Approximate values from a learned model

crystal	symmetry	system	functional	ionization potential [eV]
Bi3TiNbO9(102) surface	P21	from the bulk band edges	ML-HSE	7.1